Surrogate-model predictions

{"formula": "β-Si3N4", "case": "C on N's site next to interstitial Fe", "xc": "ML-HSE06", "binding energy (positive if they attract) (Fermi level at the valence band's top) [eV]": 0.47}
{"formula": "silicon (Si)", "case": "cobalt in an interstitial position neighboring vanadium in an interstitial position", "xc": "estimated DFT-HSE06", "remark": "shallow levels aren't counted", "donor level (+1/0) above Ev [eV]": 0.75}
{"formula": "beta-Ga2O3", "case": "Y substituting for Ga immediately neighbouring substitutional Cd on the Ga site", "xc": "ML-HSE06", "remark": "shallow levels aren't counted", "location of ε(+1/0) above the valence band edge [eV]": 0.59}
{"formula": "InGaZnO4", "case": "Mn interstitial, q = +1, ordered crystalline", "xc": "surrogate r2SCAN", "rate-limiting migration barrier [eV]": 0.52}
{"formula": "Hf0.5Zr0.5O2 in hafnia's polar orthorhombic form, with Hf and Zr in alternate (001) planes", "case": "interstitial Co next to interstitial H", "xc": "ML-estimated HSE06", "binding energy with pair and constituents neutral [eV]": 2}
{"formula": "rutile GeO2", "case": "Sn on the Ge site beside As at an O site", "xc": "ML-predicted HSE06", "binding energy (attraction positive) for As_O(0) + Sn_Ge(0) → As_O–Sn_Ge(0) [eV]": -0.07}
{"formula": "cubic Y2O3", "sg": "Ia-3", "case": "I_O-Sn_Y pair", "xc": "ML-estimated HSE06", "remark": "shallow levels aren't counted", "E_C − ε(+3/+2) [eV]": 5.42}
{"formula": "3C-SiC", "sg": "F-43m", "case": "Be_Si substitutional defect and one La atom in place of a host C atom on neighbouring sites", "xc": "ML-predicted HSE06", "energy gain upon Be_Si(-1) + La_C(+2) → Be_Si–La_C(+1) [eV]": 4.14}
{"formula": "diamond-cubic Ge", "case": "In_Ge-Be_i complex", "xc": "ML-estimated HSE06", "remark": "shallow levels aren't counted", "+1/-1 charge-state transition energy above the VBM [eV]": 0.69}
{"formula": "wurtzite GaN", "case": "nearest-neighbour configuration of a single H interstitial and Cl at a site normally held by N", "xc": "surrogate HSE06", "complex binding energy for total charge +3 [eV]": -0.79}
{"formula": "wurtzite BeO", "case": "substitutional Ba on the Be site in the first coordination shell of the C-on-O substitution", "xc": "surrogate HSE06", "binding energy (positive if they attract) (between neutral defects) [eV]": 2.11}
{"formula": "monoclinic ZrO2", "sg": "P21/c", "case": "substitutional Hf on the Zr sublattice beside a Fe atom occupying a Zr site", "xc": "ML-estimated HSE06", "binding energy (positive if they attract) (between neutral defects) [eV]": 0.03}
{"formula": "2H-MoS2", "sg": "P63/mmc", "case": "Mn interstitial directly beside O at an interstitial site", "xc": "ML-HSE06", "fixed-charge binding energy (q = +2) [eV]": 0.22}
{"formula": "α-Al2O3", "case": "Ca on Al's site next to Hf on Al's site", "xc": "surrogate HSE06", "remark": "shallow levels aren't counted", "distance of the +1/0 level below the conduction band [eV]": 7.44}
{"formula": "rutile (TiO2)", "case": "Cl on O's site next to Mg on Ti's site", "xc": "ML-HSE06", "energy released by the reaction Cl_O(+3) + Mg_Ti(-2) → Cl_O–Mg_Ti(+1) [eV]": 0.65}
{"formula": "rock-salt MgO", "case": "nearest-neighbor pair of a Sc atom occupying a Mg site and Cl substituting for O", "xc": "surrogate HSE06", "pair binding energy for a Fermi level at the valence band's top [eV]": -0.59}
{"formula": "zinc-blende ZnSe", "case": "N_Se-Sn_Zn pair", "xc": "surrogate HSE06", "binding energy (positive if they attract) (N_Se(-1) + Sn_Zn(0) → N_Se–Sn_Zn(-1)) [eV]": 0.53}
{"formula": "hexagonal La2O3", "case": "C_O-Cu_i pair", "xc": "ML-predicted HSE06", "fixed-charge binding energy for C_O(-1) + Cu_i(+1) → C_O–Cu_i(0) [eV]": 1.04}
{"formula": "zinc-blende InP", "sg": "F-43m", "case": "nearest-neighbour pair of S at a site normally held by P and Al at a site normally held by In", "xc": "ML-estimated HSE06", "equilibrium binding energy at the conduction band's bottom [eV]": -0.06}
{"formula": "wurtzite AlN", "sg": "P63mc", "case": "N vacancy next to interstitial Be", "xc": "estimated HSE06", "remark": "shallow levels aren't counted", "+2/+1 charge-state transition energy above the VBM [eV]": 2.76}
{"formula": "baddeleyite-type HfO2", "case": "Cu_i interstitial beside Li substituting for Hf", "xc": "ML-estimated HSE06", "remark": "shallow levels aren't counted", "ε(-1/-2) − E_V [eV]": 3.4}
{"formula": "zinc-blende GaAs", "sg": "F-43m", "case": "extra F atom between lattice sites in the first coordination shell of substitutional Ge on the Ga site", "xc": "ML-HSE06", "binding energy of the complex formed via Ge_Ga(+1) + F_i(-1) → Ge_Ga–F_i(0) [eV]": 0.39}
{"formula": "wurtzite ZnO", "case": "Zn_i-Zn_i pair", "xc": "estimated HSE06", "remark": "shallow levels aren't counted", "ε(+4/+2) − E_V [eV]": 1.99}
{"formula": "α-quartz SiO2", "case": "V_O-Cu_i pair", "xc": "estimated HSE06", "remark": "shallow levels aren't counted", "ε(0/-1) above the valence band maximum [eV]": 6.13}
{"formula": "tetragonal SrTiO3", "case": "Ca at a Sr site paired with substitutional Mo on the Sr sublattice", "xc": "ML-predicted HSE06", "remark": "shallow levels aren't counted", "0/-1 level relative to the VBM [eV]": 3.34}
{"formula": "cubic BN", "case": "complex of a F atom occupying a N site and interstitial Ni", "xc": "estimated HSE06", "pair binding energy (F_N(+1) + Ni_i(0) → F_N–Ni_i(+1)) [eV]": 1.63}
{"formula": "InGaAs2", "case": "+2 state of Ni interstitial, ordered zinc-blende", "xc": "ML-predicted HSE06", "migration barrier [eV]": 0.62}
{"formula": "BAs", "case": "Sr on the B site paired with a B vacancy, q = +2, zinc-blende", "xc": "ML-predicted HSE06", "rate-limiting migration barrier [eV]": 3.68}
{"formula": "zinc-blende GaP", "case": "nearest-neighbor pair of S replacing a P atom and an Ag atom occupying a Ga site", "xc": "ML-HSE06", "remark": "shallow levels aren't counted", "location of ε(0/-1) above the valence band edge [eV]": 0.47}
{"formula": "litharge-type SnO", "case": "substitutional Y on the Sn site in the first coordination shell of the N_O substitutional defect", "xc": "ML-HSE06", "binding energy (positive if they attract) (between neutral defects) [eV]": 0.94}
{"formula": "TaC", "sg": "Fm-3m", "case": "lanthanum hopping via vacancies, rock-salt, on Ta's site, paired with a vacancy of Ta", "xc": "ML-r2SCAN", "migration energy [eV]": 5.03}